# Values estimated by a neural network for materials that may not exist (not first-principles results)

The interchange of one V atom and one Li atom in monoclinic V4LiO10 (Pm) (charge: 0) was studied in ML-r2SCAN+U, where its total energy change on exchanging the positions of two nearby atoms equals 1.01 eV. The (010) surface of monoclinic Ti4MgN5 (Cm) was studied in ML-DFT-r2SCAN, where its surface formation energy equals 1.54 J/m². Within ML-DFT-r2SCAN, monoclinic LaScB2O6 (P21) is found to have a formation energy per atom of -3.30 eV/atom. tetragonal Mg23Sb3N3 (P4mm) was studied in ML-DFT-r2SCAN, where its shear modulus of elasticity equals 31.5 GPa. triclinic C10H28Cl2N2O2S2 (P-1) was studied in ML-r2SCAN+rVV10, where its estimated E_g equals 4.98 eV. amorphous Pr0.7Ta0.3O1.8 on 4H-SiC was studied in ML-r2SCAN with hybrid band edges (remark: a learned potential made the glass; this method failed a lab check; 4f levels left out), where its conduction band offset (Pr0.7Ta0.3O1.8 relative to 4H-SiC) equals 0.27 eV. monoclinic C8H4O4Sn (C2) was studied in ML-r2SCAN+rVV10 (remark: without LO-TO splitting), where its maximum zone-center phonon frequency (no LO-TO splitting) equals 3170 cm^-1. An As substitutional on S in hexagonal MoSeS (P63mc) (under the most favorable growth conditions for the defect) was studied in ML-r2SCAN+rVV10 with HSE06 band edges (remark: further charges may be stable), where its ΔH_f (E_F = E_VBM + E_g/2) equals 0.32 eV. orthorhombic Pt2VTe6 (Immm) was studied in ML-DFT-r2SCAN (remark: without LO-TO splitting), where its maximum zone-center phonon frequency (no LO-TO splitting) equals 205 cm^-1. Within ML-DFT-r2SCAN, orthorhombic Fe7Mn3B10 (Pccn) is found to have a shear modulus of elasticity of 166 GPa. Within ML-r2SCAN+rVV10, monoclinic RuCa2O5 (P21/c) is found to have an average LTC at 300 K excluding isotope scattering, from r2SCAN Boltzmann transport calculations of 2.63 W/(m·K). Within an ML model of the study of adsorption in HSE06 (starting from r2SCAN's structures), the (102) surface of ZrTa5C6 (P-4) is found to have a DFT-HSE06 adsorption energy of atomic fluorine of -1.52 eV. Within ML-DFT-r2SCAN, amorphous Zr70P16Fe14 (remark: a learned potential made the glass) is found to have an E_form of -0.41 eV/atom. Within ML-DFT-HSE06, monoclinic AlLaBa2Te4 (P2/m) is found to have an estimated E_g of 0.29 eV. Within ML-r2SCAN+rVV10, the (201) surface of cubic V2Ga4O11 (P213) is found to have a surface formation energy of 1.08 J/m². the a-Al2O3/Au3Mo interface was studied in ML-DFT-r2SCAN (remark: a learned potential made the glass; this method failed a lab check), where its effective workfunction Φ_eff equals 4.75 eV. Within ML-r2SCAN+rVV10, amorphous ZnO-SnO2-Al2O3 (41.1 mol% SnO2 and 8.1 mol% Al2O3, balance ZnO) (remark: a learned potential made the glass) is found to have an E_form of -1.91 eV/atom. orthorhombic Sn5Ag6MgCa (Cmcm) was studied in ML-DFT-r2SCAN, where its electrical resistivity at 300 K equals 26.3 micro-ohm cm. Within ML-r2SCAN+rVV10, P6/mmm NbB2(10-11) on Fm-3m ZrO2(110) (remark: this method failed a lab check) is found to have a work per unit area to separate the interface into two free surfaces of 1.56 J/m². Within ML-DFT-r2SCAN, SmTaO4 (P2/c) is found to have a conduction-band effective mass of 1.63 m_0. A Pr substitutional on Ba in triclinic Al4CaBaSeO11 (P-1) was studied in ML-DFT-HSE06 (remark: further charges may be stable; 4f levels left out), where its (+/0) level relative to the valence band maximum equals 3.54 eV. Within ML-r2SCAN+rVV10, Ag(001) on VN(001) (rock salt structure) (remark: this method failed a lab check) is found to have a reversible work per unit area to separate the interface into two free surfaces of 1.35 J/m². Ca3Pd3Sn (Imm2) was studied in ML-DFT-r2SCAN, where its estimated E_g equals 0.00 eV. A neutral Ag vacancy defect in monoclinic GaAg2Si2S (Cc) (silver chemical potential at its upper limit) was studied in ML-DFT-r2SCAN, where its ΔE_f equals 0.61 eV.